Estimates from a network trained on simulations (not first-principles results):

When Si5Sn10Hg8Pd [Cm] is calculated with ML-r2SCAN+rVV10, the G is 15.8 GPa. When cubic LiCl(100) contacted by orthorhombic AuSn4(110) is calculated with ML-r2SCAN+rVV10 with HSE06 band edges (remark: this method failed a lab check), the φBn is 3.98 eV. We ran ML-HSE06 on V on Sr's site in SrV2O6 [C2/m] (remark: further charges may be stable) and found that its acceptor ionization energy (-/0) is 3.56 eV. We ran ML-r2SCAN+rVV10 on v_Se (q = 0) in PSe2 [C2] (Se-rich growth conditions) and found that its E_form is 0.66 eV.